1. a-SiO2/a-HfO2 interface with Zr–Tl oxide interlayer (cation ratio 75:25): ML-r²SCAN (remark: a learned potential made the glass; this method failed a lab check; the HfO2 is largely crystalline) ΔV_th -0.354 V